Surrogate-model predictions for materials that may not exist (not first-principles results):

[ML-r2SCAN+U+rVV10] CoThCl6 (P-31c): largest site-resolved magnetic moment = 2.7 μB
[ML-r2SCAN+rVV10] Ca3Co2O6 (R-3c): largest site-resolved magnetic moment = 2.5 μB